A fitted model's guesses for known or invented materials (not simulated directly):

## Ru2GdSb in Fm-3m, cubic
ML-r²SCAN results
ΔHf: -0.4 eV atom⁻¹

## Na4WSe4S in P21/c
ML-r2SCAN+rVV10 results
predicted electronic band gap: 1.2 eV

## Cd2ZnS3 in Cmc2_1, orthorhombic
ML-HSE results
electronic part of the relative permittivity (εel): 5.1

## NH4Co(HCO2)Br2 in C2/c, monoclinic
ML-r2SCAN+U+rVV10 results
remark: without LO-TO splitting
highest phonon wavenumber at q = 0 (without LO–TO splitting): 3541 cm^-1

## Cu3Cr9B5 in P-62m, hexagonal
ML-r²SCAN results
bulk modulus B0: 176 GPa

## Rh(100)–monolayer GeS interface
ML-r2SCAN+rVV10 results
work of adhesion W_adh for rigid separation: 3.8 J m-2

## Ti3C2N in Immm, orthorhombic, (001) slab
ML-RPBE results
RPBE-calculated adsorption energy E_ads for CO: -0.7 eV

## Mg4Mn10Be5Te8Pd in C2/m, monoclinic, (31-2) slab
ML-r²SCAN results
work function: 3.9 eV

## Ba4Fe2WMoO12 in C2, at 300 K
ML-r2SCAN+U results
lattice thermal conductivity κl in the absence of isotopic disorder: 3.0 W/mK

## Ti2B3Zn in P6_3/mmc, hexagonal, (10-11) slab
ML-RPBE results
H adsorption energy (RPBE): -0.8 eV

## AlP/Ga0.4375Al0.5625P heterojunction (substrate: GaAs(001))
ML-HSE06+SOC results
remark: this method failed a lab check
ΔEv (AlP relative to Al0.5625Ga0.4375P): -0.3 eV

## Sc(0001)/Re-terminated ReB2(0001) interface
ML-r2SCAN+rVV10 results
remark: this method failed a lab check
separation work: 4.2 J m-2

## BiMgO2Cl in P2_1/m, monoclinic, (100) slab
ML-r²SCAN results
E_vac − E_VBM: 7.1 eV

## Pb0.5Ba0.5HfO3/KTaO3 heterojunction (substrate: BaHf0.25Ti0.75O3(001))
an ML model of a dielectric-dependent hybrid+SOC results
remark: this method failed a lab check
ΔEv (Ba0.5Pb0.5HfO3 relative to KTaO3): 0.6 eV

## PbAl3(BO3)4 in R32
ML-r²SCAN results
ΔHf: -2.7 eV atom⁻¹

## Nb3LaBa3O12 in R3, rhombohedral
ML-r²SCAN results
electronic part of the relative permittivity (εel): 4.6